ML estimates (not first-principles results):

compound	space group	system	functional	result
NbRh2Zn	P4/mmm	(001) surface	ML-BEEF-vdW, on RPBE's structures	BEEF-vdW oxygen adsorption energy E_ads -0.53 eV
Co3PdS8	C2/m	(11-1) surface	ML-RPBE	RPBE ΔE_ads(*O) 1.31 eV
HfZr5Co6(20-1)	C2/m	-	an ML model of the study of adsorption in HSE06+D4 (starting from r²SCAN's structures)	adsorption energy ΔE_O calculated with HSE06+D4 -2.71 eV
Sr2PdC6H3(10-10)	P-3c1	-	ML-r²SCAN	adsorption energy of CO calculated with the r²SCAN functional -0.95 eV
Ni2Sn	P-62m	(10-11) surface	an ML model of the study of adsorption in HSE06 (starting from r²SCAN's structures)	energy of adsorption of CH3 from the Heyd–Scuseria–Ernzerhof (HSE06) functional 0.62 eV
YTa2Ni8Ge14(110)	P4mm	-	ML-RPBE	RPBE ΔE_ads(*N) -0.37 eV
Lu2Ga3Co15HgW2(001)	P-4	-	ML-RPBE	CO adsorption energy (RPBE) -1.28 eV
HfPt8	I4/mmm	(001) surface	an ML model of the study of adsorption in HSE06+D4 (starting from r²SCAN's structures)	adsorption energy ΔE_N calculated with HSE06+D4 0.69 eV
Ca3La3Ga3Ge3Pd2(110)	I4/mmm	-	an ML model of the study of adsorption in HSE06 (starting from r²SCAN's structures)	HSE06 adsorption energy of H -0.71 eV
ZrIn3Si2(11-3)	C2/m	-	an ML model of the study of adsorption in HSE06+D4 (starting from r²SCAN's structures)	HSE06-D4 adsorption energy of CH3 0.34 eV
HfNi2Al5(211)	I4/mmm	-	ML-RPBE	RPBE ΔE_ads(*Cl) -1.64 eV
Pm2ZnCr4NiS12(010)	Cm	-	an ML model of the study of adsorption in HSE06+D4 (starting from r²SCAN+rVV10's structures)	adsorption energy ΔE_H calculated with HSE06+D4 -0.68 eV
Mg2ZnS3(11-1)	Cc	-	ML-RPBE	RPBE ΔE_ads(*H) 1.81 eV
Mo2Zr6Si2B3(103)	Pmmn	-	ML-RPBE	RPBE ΔE_ads(*N) -2.43 eV
Gd3O4	I4/mmm	(116) surface	ML-RPBE	RPBE ΔE_ads(*N) -0.81 eV
Hf2TiN2(01-12)	R3m	-	ML-r²SCAN	DFT-r2SCAN adsorption energy of atomic chlorine -3.16 eV
ZnSi2C2(0001)	R-3m	-	ML-r²SCAN	DFT-r2SCAN adsorption energy of atomic fluorine -1.36 eV
Ba2CdO2I2	C2/m	(001) surface	ML-RPBE	RPBE ΔE_ads(*H) 1.50 eV
Co9Ge4Mg2	I-42m	(110) surface	ML-RPBE	RPBE ΔE_ads(*H) -0.63 eV
Th2Au2Hg(211)	P4/mbm	-	ML-r²SCAN	DFT-r2SCAN adsorption energy of atomic oxygen -3.03 eV
ScNi(101)	P4/mmm	-	ML-RPBE	RPBE ΔE_ads(*H) -0.65 eV
Zr6Ge5(100)	C2/m	-	an ML model of the study of adsorption in HSE06+D4 (starting from r²SCAN's structures)	adsorption energy ΔE_H calculated with HSE06+D4 -1.07 eV
FeCo3Ge(130)	Cmcm	-	ML-RPBE	RPBE ΔE_ads(*O) -0.20 eV
CsUI6(11-20)	R-3	-	ML-RPBE	OH adsorption energy (RPBE) 1.04 eV
Zn3Ga3Sn(0001)	P63/mmc	-	ML-r²SCAN	DFT-r2SCAN adsorption energy of atomic oxygen 0.31 eV
Lu8V3Ga4SbTe12(100)	I-43m	-	ML-RPBE	RPBE ΔE_ads(*H) -0.20 eV
TiW3Si2	Fmm2	(010) surface	an ML model of the study of adsorption in HSE06+D4 (starting from r²SCAN+rVV10's structures)	HSE06-D4 adsorption energy of CO -2.82 eV
Hf	P63/mmc	(10-12) surface	an ML model of the study of adsorption in HSE06+D4 (starting from r²SCAN's structures)	HSE06-D4 adsorption energy of NH3 -1.45 eV
W7IrO16	Immm	(010) surface	ML-RPBE	RPBE ΔE_ads(*O) -0.08 eV
MnFeGe2(001)	P4/nmm	-	ML-RPBE	CO adsorption energy (RPBE) -0.99 eV
Sc2AgAu	Fm-3m	(110) surface	an ML model of the study of adsorption in HSE06 (starting from r²SCAN's structures)	HSE06 adsorption energy of H -0.84 eV
Mg3V4Ga3Re2Ni6(110)	Fm-3m	-	ML-RPBE	CH3 adsorption energy (RPBE) 0.15 eV